Estimates, from a fitted model

Columns: ML-estimated thermal conductivity [W/(m K)]; ML-estimated Vickers hardness H_V [GPa]
PrAgSe2 [R-3m]: 1.0 1.30
Ga<sub>0.155</sub>Sn<sub>0.83</sub>S<sub>1.9</sub>O<sub>0.1</sub>: 1.8 2.50
In3Te3As: 1.1 2.11
KZnBi: 2.1 1.16
RbGdMo2O8: 2.4 3.45
CaKF<sub>3</sub>: 4.4 0.90
Cs<sub>3</sub>AgSe<sub>2</sub>: 0.61 0.54
Sc<sub>2</sub>NiO<sub>4</sub>: 6.5 10.3
FeGeSe: 6.1 4.53
RbEuSiS4: 1.3 2.08
P<sub>3</sub>Cd<sub>5</sub>AuO<sub>13</sub>Cl<sub>2</sub>: 2.1 3.47
Pd<sub>4</sub>SbP<sub>10</sub>: 6.8 8.3
rhombohedral Ba<sub>0.25</sub>Ca<sub>0.758</sub>Mg<sub>0.984</sub>Fe<sub>0.005</sub>Mn<sub>0.003</sub>C<sub>2</sub>O<sub>6</sub> [R-3, #148]: 3.9 3.96
orthorhombic SiB<sub>2</sub>O<sub>5</sub> [Pnnm, #58]: 7.7 12.0
KPS<sub>3</sub>: 1.5 0.87
cubic TmPtBi [F-43m, #216]: 2.5 3.63
BaCuSb: 2.6 2.64
TmSeClO<sub>3</sub>: 2.3 2.52
Ag<sub>0.96</sub>Sb<sub>0.04</sub>: 140 1.78
Na4InSb2: 1.2 1.58
cubic TiZnSb [F-43m, #216]: 11 4.49
AgGa0.33In0.67Se2: 0.63 1.57